# Neural-network predictions for known or invented materials

RuNi2Zn8 (Immm); ML-r²SCAN; root mean square (RMS) electron velocity on the Fermi surface: 5.03 ×10⁵ m/s
MgZr18BiAs13 (P6_3/mmc); ML-r²SCAN; root mean square (RMS) electron velocity on the Fermi surface: 2.89 ×10⁵ m/s
Sr6Ba2Nb (P-31m); ML-r²SCAN; root mean square (RMS) electron velocity on the Fermi surface: 2.39 ×10⁵ m/s
Cr2Si2Mo2Ir3 (P-3m1); ML-r²SCAN; root mean square (RMS) electron velocity on the Fermi surface: 2.96 ×10⁵ m/s
LaAgBiSb (P4/nmm); ML-r²SCAN+rVV10; root mean square (RMS) electron velocity on the Fermi surface: 9.6 ×10⁵ m/s
Zr2Rh3In (C2); ML-r²SCAN; root mean square (RMS) electron velocity on the Fermi surface: 2.89 ×10⁵ m/s
Sc2W3Ge4 (Pnma); ML-r²SCAN; root mean square (RMS) electron velocity on the Fermi surface: 2.45 ×10⁵ m/s
HfTiFe3Ga (R3m); ML-r²SCAN; root mean square (RMS) electron velocity on the Fermi surface: 2.96 ×10⁵ m/s
HfVIn (P4/nmm); ML-r²SCAN; root mean square (RMS) electron velocity on the Fermi surface: 3.05 ×10⁵ m/s
InGe2Te4 (P-42m); ML-r²SCAN+rVV10; root mean square (RMS) electron velocity on the Fermi surface: 4.58 ×10⁵ m/s
FeVWMo2 (P2_1/m); ML-r²SCAN; root mean square (RMS) electron velocity on the Fermi surface: 3.64 ×10⁵ m/s
Cr3Mg3Zn8 (Immm); ML-r²SCAN; root mean square (RMS) electron velocity on the Fermi surface: 4.76 ×10⁵ m/s
Ga6Ir2Pt (C2/m); ML-r²SCAN; root mean square (RMS) electron velocity on the Fermi surface: 6.45 ×10⁵ m/s
Au3GaSe (P-1); ML-r²SCAN; root mean square (RMS) electron velocity on the Fermi surface: 7.25 ×10⁵ m/s
Hf3Zr3NiP2 (Imm2); ML-r²SCAN; root mean square (RMS) electron velocity on the Fermi surface: 3.14 ×10⁵ m/s
CrNi2Pd (Pc); ML-r²SCAN; root mean square (RMS) electron velocity on the Fermi surface: 2.14 ×10⁵ m/s
TaMoIrPd (Pmmm); ML-r²SCAN; root mean square (RMS) electron velocity on the Fermi surface: 6.42 ×10⁵ m/s
Ag3Rh2Ir (P4/mmm); ML-r²SCAN; root mean square (RMS) electron velocity on the Fermi surface: 5.00 ×10⁵ m/s
Ta3V3Au (P-1); ML-r²SCAN; root mean square (RMS) electron velocity on the Fermi surface: 1.88 ×10⁵ m/s
CaRu4Sn3 (P4/mmm); ML-r²SCAN; root mean square (RMS) electron velocity on the Fermi surface: 5.21 ×10⁵ m/s
HfMg16Al19In2 (R-3m); ML-r²SCAN; root mean square (RMS) electron velocity on the Fermi surface: 6.13 ×10⁵ m/s
CaNi2Sb2 (I4/mmm); ML-r²SCAN; root mean square (RMS) electron velocity on the Fermi surface: 6.36 ×10⁵ m/s
BaPd3Sb3 (P6_3/m); ML-r²SCAN+rVV10; root mean square (RMS) electron velocity on the Fermi surface: 4.01 ×10⁵ m/s
Ba6SbS2I3 (C2/m); ML-r²SCAN+rVV10; root mean square (RMS) electron velocity on the Fermi surface: 5.04 ×10⁵ m/s
Sr3In8Sn4Ge5 (R-3m); ML-r²SCAN; root mean square (RMS) electron velocity on the Fermi surface: 5.53 ×10⁵ m/s
TbCaPd (P4/nmm); ML-r²SCAN; root mean square (RMS) electron velocity on the Fermi surface: 3.44 ×10⁵ m/s
Ca3LaPt8 (R3m); ML-r²SCAN; root mean square (RMS) electron velocity on the Fermi surface: 4.06 ×10⁵ m/s
Hf6Sc7Sb12 (P-4m2); ML-r²SCAN; root mean square (RMS) electron velocity on the Fermi surface: 4.45 ×10⁵ m/s
SrCaLa11Pt (P4_2/mcm); ML-r²SCAN; root mean square (RMS) electron velocity on the Fermi surface: 2.46 ×10⁵ m/s
Ti2PtAg (I4/mmm); ML-r²SCAN; root mean square (RMS) electron velocity on the Fermi surface: 4.34 ×10⁵ m/s
Mg12InSn3 (P4/mmm); ML-r²SCAN; root mean square (RMS) electron velocity on the Fermi surface: 9.9 ×10⁵ m/s
YIn3O3 (Cmc21); ML-r²SCAN; root mean square (RMS) electron velocity on the Fermi surface: 7.83 ×10⁵ m/s